{"formula": "Al0.5Ga0.5As0.125P0.875/In0.25Al0.75As0.25P0.75 heterojunction grown on GaAs0.25P0.75(110)", "xc": "ML-HSE06 + spin-orbit coupling", "remark": "this method failed a lab check", "band offset CBM(In0.25Al0.75As0.25P0.75) − CBM(Al0.5Ga0.5As0.125P0.875) [eV]": -0.30}
{"formula": "In0.75Ga0.25As0.8125Sb0.1875/ZnTe heterojunction grown on InAs(001)", "xc": "ML-HSE06 + spin-orbit coupling", "remark": "this method failed a lab check", "band offset CBM(ZnTe) − CBM(In0.75Ga0.25As0.8125Sb0.1875) [eV]": 1.48}